A fitted model's guesses (not first-principles results)

ML-r2SCAN+U predicts that Rb5UO5 [Cm] has an estimated band gap of 1.42 eV.
ML-HSE06 gives Pb substituting for Bi in SrBi2O4 [C2/m, no. 12] (remark: further charges may be stable) an acceptor ionization energy (0/-1) of 1.03 eV.
ML-r2SCAN+rVV10 predicts that BeO (0001)A/cubic TaN (100), coincidence cell 2 (remark: this method failed a lab check) has a work of separation of 2.04 J m⁻².
ML-r2SCAN gives amorphous Sn17.3In14.7Zn5.6O62.3 (remark: a learned potential made the glass) a static relative permittivity of 15.4.
ML-r2SCAN with HSE06 band edges gives an YCu2 contact to InGaAs2 (001) (remark: this method failed a lab check) an electron injection barrier of -0.36 eV.
ML-r2SCAN+rVV10 predicts that a dilute Cu dopant in Ag [C2/m, no. 12] has a solution enthalpy referenced to the pure solute element of 0.44 eV.
ML-r2SCAN+rVV10 with HSE06 band edges gives monolayer GeS on Pt(110) (remark: this method failed a lab check) an electron injection barrier of 1.02 eV.
ML-r2SCAN predicts that W2NiRu [P4/mmm] has an electrical resistivity at 300 K of 12.8 uOhm cm.
ML-r2SCAN predicts that the (13-1) surface of LaNi3Zn9 [C2/m, no. 12] has an E_vac − E_F of 3.85 eV.
ML-PBEsol predicts that YMgNiCu [F-43m] has a compression modulus of 87 GPa.
ML-r2SCAN predicts that BaYAg2 [Pmn21] has an estimated band gap of 0.00 eV.
ML-r2SCAN gives a neutral Cr vacancy in W2Cr4Al3C3 [C2/c] (Cr-rich) an E_f of 1.68 eV.